Output of a DFT surrogate for possibly hypothetical materials

When MgB$_{2}$C$_{2}$ [P-1] is calculated with ML-r2SCAN+rVV10, the hole effective mass is 0.8 m₀.